Estimated by a model fitted to DFT

monoclinic hafnia in P2₁/c, missing O atom neighboring a N-for-O substitution (V_O–N_O) by ML-estimated HSE06 (remark: shallow levels aren't counted) -> (4+/+) charge transition level above the VBM 1.31 eV